Estimates, from a fitted model

compound | ML-estimated linear thermal expansivity [10⁻⁶/K]
Al₄SiC₃.₆Sn₀.₄ | 7.5
Cd6Sn4O13 | 9.8
triclinic Co₀.₀₉₇Mn₀.₈₇₃Mg₀.₀₂Ca₀.₀₁SiO₃ (P1̄, triclinic) | 9.4
Na₂Sr₂SmSb₃ | 17.6
Ba₄NbInO₈ | 11.7
DyTiRu₂N | 8.2
Ce7Ga36Ni3 | 15.7
RbYb(SO4)2 | 14.9
Sc₃O₄ | 9.5
InTe3C15O3 | 16.8
Ce₄Al₇Si₅ | 13.2
Be₃₉HCN₈ | 10.6
Bi₂SeO₆ | 11.5
Tb2Tl4B2W5O23 | 11.1
Yb₂.₇Sm₀.₃Ag₂ | 21.1
Eu2VN3 | 8.9
PtTa | 7.2
PrInS₃ | 13.1
AlCrNiCo | 12.4
TiZr₀.₆₅Ca₀.₃₅F₇ | 8.8
orthorhombic VBr₃O (Pna2₁, orthorhombic) | 28.2
BaGa2GeO6 (R3) | 7.7
Sb₂AlBi₃ | 14.9
SiPd3 | 12.9